At the ML-r2SCAN meta-GGA level, the (211) surface of CdNi<sub>3</sub>O<sub>4</sub> [Pm-3n, no. 223] shows a r2SCAN-calculated sulfur adsorption energy ΔE_S of -0.9 eV.